# Predictions of a model fitted to DFT for possibly hypothetical materials

ML-r2SCAN with HSE06 band edges gives PtSi on GaN(0001) (remark: this method failed a lab check) an E_c − E_F at the interface of 1.06 eV.
ML-r2SCAN with HSE06 band edges gives Zr2Ag on 3C-SiC(110) (remark: this method failed a lab check) an E_c − E_F at the interface of 0.43 eV.
ML-r2SCAN with HSE06 band edges predicts that a WP2/Si(111) stack, with interfacial N (remark: this method failed a lab check) has an E_c − E_F at the interface of 0.52 eV.
ML-r2SCAN with HSE06 band edges predicts that TiNi on diamond(001) (remark: this method failed a lab check) has an E_c − E_F at the interface of 3.91 eV.
ML-r2SCAN with HSE06 band edges predicts that a RuAl/α-Ga2O3(0001) stack (remark: this method failed a lab check) has an E_c − E_F at the interface of 0.35 eV.
ML-r2SCAN with HSE06 band edges predicts that a Pd2Ga/c-BN(001) stack (remark: this method failed a lab check) has an E_c − E_F at the interface of 3.36 eV.
ML-r2SCAN with HSE06 band edges gives Nb3Rh on AlGaN2(10-10) (remark: this method failed a lab check) an E_c − E_F at the interface of 1.68 eV.
ML-r2SCAN with HSE06 band edges predicts that YSi on Ge(001) (remark: this method failed a lab check) has an E_c − E_F at the interface of 0.38 eV.
ML-r2SCAN with HSE06 band edges predicts that a LaIr5/InGaP2(001) stack (remark: this method failed a lab check) has an E_c − E_F at the interface of 0.67 eV.
ML-r2SCAN with HSE06 band edges gives Zr5Si3 on diamond(110) (remark: this method failed a lab check) an E_c − E_F at the interface of 4.29 eV.
ML-r2SCAN with HSE06 band edges gives an AuPb2/ZnO(000-1) stack (remark: this method failed a lab check) an E_c − E_F at the interface of 0.72 eV.
ML-r2SCAN with HSE06 band edges gives a MgGa2/Ge(111) stack (remark: this method failed a lab check) an E_c − E_F at the interface of 0.56 eV.
ML-r2SCAN with HSE06 band edges gives a PdSb2/H-terminated diamond(110) stack (remark: this method failed a lab check) an E_c − E_F at the interface of 4.91 eV.
ML-r2SCAN with HSE06 band edges predicts that a VPd2/GaP(110) stack (remark: this method failed a lab check) has an E_c − E_F at the interface of 1.28 eV.
ML-r2SCAN with HSE06 band edges predicts that a Nb3Ir/ZnO(10-10) stack (remark: this method failed a lab check) has an E_c − E_F at the interface of -0.13 eV.
ML-r2SCAN with HSE06 band edges predicts that Sc5Sn3 on ZnTe(001) (remark: this method failed a lab check) has an E_c − E_F at the interface of 0.89 eV.
ML-r2SCAN with HSE06 band edges gives Co2Si on Si(001), with segregated Ge (remark: this method failed a lab check) an E_c − E_F at the interface of 0.59 eV.
ML-r2SCAN with HSE06 band edges gives a TiCu2Al/diamond(111) stack (remark: this method failed a lab check) an E_c − E_F at the interface of 4.10 eV.
ML-r2SCAN with HSE06 band edges gives an YSn3/H-terminated diamond(111) stack (remark: this method failed a lab check) an E_c − E_F at the interface of 4.59 eV.
ML-r2SCAN with HSE06 band edges predicts that a Sc5Sn3/H-terminated diamond(110) stack (remark: this method failed a lab check) has an E_c − E_F at the interface of 4.80 eV.
ML-r2SCAN with HSE06 band edges gives a Sc5Pb3/β-Ga2O3(001) stack (remark: this method failed a lab check) an E_c − E_F at the interface of -0.15 eV.
ML-r2SCAN with HSE06 band edges predicts that a Fe3Si/Si(001) stack, with interfacial As (remark: this method failed a lab check) has an E_c − E_F at the interface of 0.41 eV.
ML-r2SCAN with HSE06 band edges predicts that a NbAl3/O-terminated diamond(110) stack (remark: this method failed a lab check) has an E_c − E_F at the interface of 3.08 eV.
ML-r2SCAN with HSE06 band edges gives a Ti3SiC2/AlGaN2(10-10) stack (remark: this method failed a lab check) an E_c − E_F at the interface of 1.57 eV.